Machine-learning estimates for materials that may not exist (not calculations):

With ML-r2SCAN, we obtain for B3P [Pa-3] a hole mass of 0.66 m_e.

With ML-r2SCAN, we obtain for Cs2TeBrClF4 [No. 14] a hole mass of 9.5 m_e.

Calculations on Ca3Sn2O7 [No. 144] with ML-r2SCAN yield a hole mass of 9.9 m_e.

With ML-r2SCAN, we obtain for Y8Sc18VN27 [No. 1] a hole mass of 7.0 m_e.

With ML-r2SCAN+rVV10, we obtain for Ca2SnTe4 [No. 62] a hole mass of 0.92 m_e.

Calculations on strontium fluoroiodide [No. 129] with ML-r2SCAN+rVV10 yield a hole mass of 1.40 m_e.

With ML-r2SCAN, we obtain for BaNa6Se8O26 [No. 15] a hole mass of 20.6 m_e.

With ML-r2SCAN, we obtain for LiIn5Se8 [C2] a hole mass of 1.02 m_e.

Calculations on KCaSbCl6 [P312] with ML-r2SCAN+rVV10 yield a hole mass of 10.0 m_e.

With ML-r2SCAN, we obtain for TaNbO4F2 [No. 1] a hole mass of 2.70 m_e.

Calculations on Mg2PN3 [Cmc21] with ML-r2SCAN yield a hole mass of 1.32 m_e.

With ML-r2SCAN+rVV10, we obtain for K4IrAu3S5 [No. 33] a hole mass of 3.4 m_e.